formula & symmetry & system & method & electron band mass [m_0] \\
\hline
Ba$_{2}$Sr$_{14}$Ta$_{7}$NbO$_{36}$ & P$\bar{1}$, No. 2 & - & ML-r²SCAN & 1.45 \\
TlCu$_{2}$Br$_{3}$ & Cmcm, No. 63 & - & ML-r2SCAN+rVV10 & 0.50 \\
C16H20CaO12V2 & P-1 & - & ML-r2SCAN+rVV10 & 21.7 \\
GeCaF$_{4}$ & Cmc2$_{1}$, No. 36 & - & ML-r²SCAN & 1.19 \\
Cd$_{3}$Bi$_{2}$Se$_{6}$ & Pn$\bar{3}$, No. 201 & - & ML-r2SCAN+rVV10 & 0.56 \\
Sr$_{2}$TmBrO$_{6}$ & C2/m, No. 12 & - & ML-r²SCAN & 0.75 \\
TlGd$_{2}$CuS$_{4}$ & Cmcm, No. 63 & - & ML-r²SCAN & 0.86 \\
CaBiAlO$_{4}$ & Cmcm, No. 63 & - & ML-r²SCAN & 0.52 \\
K$_{4}$MgF$_{6}$ & R$\bar{3}$c, No. 167 & - & ML-r2SCAN+rVV10 & 0.56 \\
Rb$_{2}$Li$_{3}$Al$_{5}$O$_{10}$ & I$\bar{4}$2d, No. 122 & - & ML-r²SCAN & 0.48 \\
GdY$_{3}$Hg$_{3}$W$_{8}$Se$_{22}$ & P1, No. 1 & - & ML-r2SCAN+rVV10 & 1.31 \\
MgSiAs$_{2}$ & I$\bar{4}$2d, No. 122 & carriers: electrons & ML-HSE06 with spin-orbit coupling where it matters, over all directions & 0.33 \\
FrAlS$_{2}$ & C2/c, No. 15 & - & ML-r2SCAN+rVV10 & 0.29 \\
Tl$_{2}$CdSnCl$_{6}$ & R$\bar{3}$, No. 148 & - & ML-r2SCAN+rVV10 & 0.51 \\
AgCo$_{4}$InSe$_{8}$ & F$\bar{4}$3m, No. 216 & - & ML-r²SCAN & 0.52 \\
KHgCoCl$_{5}$ & C2/c, No. 15 & - & ML-r2SCAN+U+rVV10 & 0.72 \\
Rb$_{3}$AlSb$_{2}$ & Ibam, No. 72 & - & ML-r2SCAN+rVV10 & 0.221 \\
Sr$_{2}$SnSe$_{4}$ & Cmmm, No. 65 & - & ML-r2SCAN+rVV10 & 0.268 \\
KAg5F8 & P1 & - & ML-r²SCAN & 6.4 \\
BaTcO$_{3}$ & Imma, No. 74 & - & ML-r²SCAN & 1.13 \\
C6H8BrNS & P21/c & - & ML-r2SCAN+rVV10 & 4.6 \\
Al$_{2}$FeI$_{2}$Cl$_{6}$ & P2$_{1}$, No. 4 & - & ML-r2SCAN+U+rVV10 & 43 \\
CsUBr$_{6}$ & R$\bar{3}$m, No. 166 & - & ML-r2SCAN+U & 5.9 \\
Zn$_{8}$Al$_{15}$RhO$_{32}$ & R$\bar{3}$m, No. 166 & - & ML-r2SCAN+U & 0.49 \\
BaAsO$_{3}$ & C2/m, No. 12 & - & ML-r²SCAN & 1.00 \\
CaMgAsBr & R$\bar{3}$m, No. 166 & - & ML-r2SCAN+rVV10 & 0.48 \\
Ag25Bi3O18 & P2/c & - & ML-r²SCAN & 1.53 \\
Ge$_{2}$B$_{4}$Br$_{3}$O$_{6}$F & P$\bar{1}$, No. 2 & - & ML-r2SCAN+rVV10 & 1.79 \\
Cd$_{2}$Ga$_{3}$P$_{3}$Se$_{2}$ & P$\bar{3}$m1, No. 164 & - & ML-r²SCAN & 0.114 \\
SrDy$_{2}$O$_{4}$ & Pnma, No. 62 & - & ML-r²SCAN & 0.73 \\
NdHO & P$\bar{6}$m2, No. 187 & - & ML-r²SCAN & 0.58 \\
RbSH·H2Al & Cmc21 & - & ML-r2SCAN+rVV10 & 0.61 \\